Surrogate-model predictions for materials that may not exist (not calculations):

According to an ML model of a dielectric-dependent hybrid + spin-orbit coupling, the junction between BaSnO₃ and Ba₀.₅Pb₀.₅HfO₃, coherently strained to (001)-oriented SrTiO₃ (remark: this method failed a lab check) has an electron barrier from the first layer into the second of 1.4 eV.

According to ML-r2SCAN+U, the K₃CeU₃O₁₁ (201) surface in C2 (from the bulk band edges) has an ionization energy of 3.7 eV.

At the ML-r2SCAN+rVV10 level, the La₁₅Li₂Hg₂As (01-12) surface in R-3c shows a surface energy of 0.9 J/m2.

At the ML-DFT (r2SCAN) level, crystalline HfN on amorphous SiO2 (remark: a learned potential made the glass) shows a unrelaxed work of separation of 0.7 J/m².

At the ML-DFT (r2SCAN) level, the a-SiO₂/a-HfO₂ heterostructure with a ternary oxide interlayer of 50 cation% Ca and 50 cation% Yb (remark: a learned potential made the glass; this method failed a lab check; the HfO2 is largely crystalline) shows a threshold shift of -0.60 V.

At the ML-r2SCAN with HSE06 band edges level, Mg at the Cu position in NiCuCdSiS₄ in I-4 (remark: further charges may be stable) shows a transition level above valence band (+1/0) of 1.7 eV.

At the ML-DFT (r2SCAN) level, the (010) surface of CdNiGe2O6 in C2/c shows an ionization energy of 6.5 eV.

At the ML-r2SCAN and r2SCAN+rVV10 level, KLiTe in P4/nmm shows an electronic permittivity of 4.2.

At the ML-DFT (r2SCAN) level, Zn2CaWN4 in Fddd shows a hole mass of 1.3 m_e.

At the ML-DFT (r2SCAN) level, AsTiN₂ in P4/mmm shows a phonon-limited resistivity at 300 K of 25 μΩ cm.

At the ML-HSE06 with spin-orbit coupling where it matters, averaged at 300 K, over all directions level, SrMoO₄ (strontium molybdate) in I4₁/a shows a mean hole mass in HSE06 of 4 mₑ.

According to ML-DFT (r2SCAN), Sc₂Rh in R32 has a shear modulus of 19 GPa.

According to ML-r2SCAN with HSE06's shift, non-crystalline Mo₃₃As₂₉Sb₄Ga₃₄ (remark: a learned potential made the glass; this method failed a lab check) has a predicted Tauc gap of 2.0 eV.

At the ML-HSE06 + spin-orbit coupling level, the junction between ZnCdSe (Zn content 25%) and In₀.₁₈₇₅Al₀.₈₁₂₅As₀.₁₈₇₅Sb₀.₈₁₂₅, coherently strained to (001)-oriented Zn₀.₂₅Cd₀.₇₅Se (remark: this method failed a lab check) shows an electron barrier from the first layer into the second of 1.0 eV.

According to ML-DFT (r2SCAN), a neutral O vacancy in Gd₆Y₂UTlBiO₁₉ in P-1 (oxygen-rich environment) has a formation energy of 1.5 eV.

According to ML-r2SCAN+rVV10 with HSE06 band edges, rhombohedral Ga₇Te₁₀ (01-12)/anosovite-type Ta₃N₅ (001) has a valence offset (film less substrate) of 0.9 eV.

According to ML-r2SCAN+rVV10, the trigonal Sb₂Te (0001)/cubic GeTe (111) interface (remark: this method failed a lab check) has a work of separation of 0.4 J/m².

According to ML-HSE06 + spin-orbit coupling, the junction between InGaP (In content 68.75%) and ZnSe, coherently strained to (001)-oriented Ge (remark: this method failed a lab check) has an electron barrier from the first layer into the second of 0.2 eV.

At the ML model of a dielectric-dependent hybrid + spin-orbit coupling level, the junction between SrSnO₃ and LaLuO₃, coherently strained to (001)-oriented SrTiO₃ (remark: this method failed a lab check) shows a hole barrier from the first layer into the second of -1.3 eV.

At the ML-DFT (r2SCAN) level, Sc₆Ni₁₆Au₇ in Fm-3m shows a phonon-limited resistivity at 300 K of 37 μΩ cm.

According to ML-DFT (r2SCAN), TiIn₆Sn₃Ge₃ in R-3 has a shear modulus of 17 GPa.

At the ML-DFT (r2SCAN) level, the ScNiGa₂/BeTe (001) metal-semiconductor junction shows an interface energy of 0.4 J/m².

At the ML-DFT (r2SCAN) level, Rb₂SrZn₂O₄ in C2/m shows an electronic permittivity of 3.3.

At the ML-r2SCAN+rVV10 level, ordered Ba₂NBr₀.₅Cl₀.₅ in R-3m shows a mean electron effective mass of 0.6 m_e.